{"formula": "R-3m NaHoS2(10-14) on P4/nmm BaHBr(001)", "xc": "ML-r2SCAN+rVV10", "remark": "this method failed a lab check", "work of separation per unit area [J/m²]": 0.5}
{"formula": "MgF₂ (100) on a ZrOS (100) substrate", "xc": "ML-r2SCAN+rVV10", "remark": "this method failed a lab check", "work of separation per unit area [J/m²]": 1.1}
{"formula": "P63/mmc Sm(0001) on Pm-3m HoRh(110)", "xc": "ML-r2SCAN+rVV10", "remark": "this method failed a lab check", "work of separation per unit area [J/m²]": 2.5}
{"formula": "R-3m CdCl2(0001) on R-3c Cr2O3(0001)", "xc": "ML-r2SCAN+rVV10", "remark": "this method failed a lab check", "work of separation per unit area [J/m²]": 0.4}